Predictions of a model fitted to DFT for known or invented materials (not calculations).

Ga$_4$Au$_4$Mg$_3$ (Immm) by ML-r²SCAN -> minimum plasma frequency 5.31 eV
Bi$_2$Co$_2$Zn$_7$La$_9$ (I$\bar{4}$m2) by ML-r²SCAN -> minimum plasma frequency 1.24 eV
Ni$_8$Sc$_3$I (R3m) by ML-r²SCAN -> minimum plasma frequency 1.73 eV
Ti$_{10}$SiMo$_{21}$Au$_{14}$C$_{14}$ (P3m1) by ML-r²SCAN -> minimum plasma frequency 1.93 eV
Pt$_4$InCd$_6$MgSr$_3$ (P$\bar{6}$2m) by ML-r²SCAN -> minimum plasma frequency 3.56 eV
Rh$_2$NiO (P4/mmm) by ML-r²SCAN -> minimum plasma frequency 3.36 eV
Rh$_4$Sn$_4$MgLa$_4$ (Pmmn) by ML-r²SCAN -> minimum plasma frequency 1.68 eV
Y$_8$CTe$_3$S$_3$ (R$\bar{3}$m) by ML-r2SCAN+rVV10 -> minimum plasma frequency 1.59 eV